# Output of a DFT surrogate for possibly hypothetical materials

ML-r2SCAN+rVV10 run on Ra₂InGaSe₅ in No. 36 finished: m_h* = 1.4 m0
ML-DFT (r2SCAN) run on non-crystalline cobalt-iron-boron (53 at.% Co, 12 at.% Fe and 35 at.% B) (remark: a learned potential made the glass) finished: mass density = 7.8 g cm⁻³